Properties predicted by machine learning for known or invented materials.

Crystal, Method, Remark, Static k value
amorphous 93HfO2–7Nb2O5 (mol%), ML-r²SCAN, a learned potential made the glass, 19.9